Estimates only: a machine-learned model predicted what each named method would give, and no value below is a calculation or measurement. Some random noise has been added.

The entry for W(110) deposited over titanium at a dose of 9.6e14 cm^-2 on HfO$_{2}$(110) (polar orthorhombic hafnia structure) (remark: this method failed a lab check: a work of adhesion's change between two substrates) records the ML-r2SCAN+rVV10 relaxed adhesion energy (work per area to split the interface, minimized over which surface keeps the impurity) as 2.8 J m-2.
The value we adopt for the ML-DFT (r2SCAN) relaxed interfacial work of separation of an overlayer of NiAl(110) on MoC(10$\bar{1}$0) (tungsten carbide type) with 8.2 atoms of boron per square nanometre at the buried interface (remark: not checked against measurements) is 1.9 J m-2.
Next is RuAl(110) on W$_{2}$C(101) (ζ-Fe2N type) with carbon at a dose of 5.9e14 cm^-2 where the two meet (remark: this method has passed no lab check, and failed one on pairs that react), where ML-r2SCAN+rVV10 puts the relaxed film-substrate work of separation at 3.7 J m-2.
According to ML-DFT (r2SCAN), the relaxed work of separation (cost per unit area of detaching the film, with the impurity on the more favourable face) for the Cu(111)/B-terminated TaB$_{2}$(0001) (aluminium diboride type) boundary decorated with carbon at a coverage of 3/4 ML (remark: not checked against measurements) equals 0.7 J m-2.
For reference, the ML-r2SCAN+rVV10 interfacial work of separation for the AgMg(110)/MoB$_{2}$(10$\bar{1}$4) (rhombohedral MoB$_{2}$ type) junction incorporating 2.1 atoms/nm² of zirconium (remark: this method has passed no lab check, and failed one on pairs that react) is about 2.44 J m-2.
ML-DFT (r2SCAN) predicts the relaxed film-substrate work of separation for In(101) bonded to C-terminated W$_{2}$C(110) (ζ-Fe2N type) with 5.0e14 sulfur atoms per square centimetre in between (remark: not checked against measurements) to be 1.0 J m-2.
Estimated relaxed separation work for Sn(100) in contact with LaOBr(001) (matlockite type) across an interface containing 1.17 ML of carbon (remark: this method failed a lab check: a work of adhesion's change between two substrates) (ML-r2SCAN+rVV10): 0.3 J m-2.
For the Sn(100)-on-TiSi$_{2}$(010) (C54 structure) interface carrying 1.1e15 atoms/cm² of zirconium (remark: this method has passed no lab check, and failed one on pairs that react), the ML-r2SCAN+rVV10 relaxed work of separation (cost per unit area of detaching the film, with the impurity on the more favourable face) is about 2.8 J m-2.
With ML-r2SCAN+rVV10, the relaxed work of adhesion for a layer of Cu(111) on a substrate of AlF$_{3}$(01$\bar{1}$2) (rhombohedral trifluoride type) with phosphorus at a coverage of 0.62 ML sandwiched between them (remark: this method failed a lab check: a work of adhesion's change between two substrates) is 0.6 J m-2.
The table lists the ML-r2SCAN+rVV10 relaxed separation work (lower of the values for leaving the impurity on the film or on the substrate) for Al(111) deposited over sulfur at 6.0 atoms per nm² on HfC(110) (rock salt type) (remark: this method has passed no lab check, and failed one on pairs that react) as 2.0 J m-2.
For W(110) on TiC(001) (rock salt type) with a sheet density of 9.5e14 chlorine atoms per cm² where the two meet (remark: not checked against measurements), the ML-DFT (r2SCAN) relaxed separation work (lower of the values for leaving the impurity on the film or on the substrate) is 0.35 J m-2.
